Machine-learning estimates, not calculations

| compound | space group | case | functional | remark | result |
|---|---|---|---|---|---|
| HfO2 | Pca21 | F_O-Te_O complex | estimated HSE06 | - | defect-pair binding energy for F_O(+1) + Te_O(0) → F_O–Te_O(+1) 0.37 eV |
| monoclinic ZrO2 | P21/c | La on Zr's site next to interstitial vanadium (V, which isn't a vacancy) | estimated HSE | shallow levels aren't counted | (−2/−1) defect level above the top of the valence band 4.99 eV |
| α-quartz SiO2 | - | complex of arsenic substituting for oxygen and a strontium atom occupying a silicon site | ML-HSE06 | shallow levels aren't counted | transition level above valence band (0/-1) 3.63 eV |
| silicon | - | 1NN complex of the P_Si substitutional defect with interstitial Li | ML-estimated HSE06 | - | binding energy with the Fermi level at mid-gap -0.55 eV |
| β-Si3N4 | - | B_Si-N_i pair | ML-estimated HSE06 | shallow levels aren't counted | energy of the -2/-4 transition above the valence band top 4.71 eV |
| BAs | - | Pd interstitial in the 0 charge state, zinc-blende | estimated r2SCAN | - | migration barrier 1.04 eV |
| wurtzite AlN | - | B on the Al site next to a Fe atom occupying an Al site | ML-estimated HSE06 | shallow levels aren't counted | ε(0/-1) referenced to the valence band edge 3.3 eV |
| rutile GeO2 | - | nearest-neighbor pair of Sc in place of one Ge atom and a Lu_Ge substitution | ML-estimated HSE06 | - | binding energy for E_F pinned at mid-gap -0.38 eV |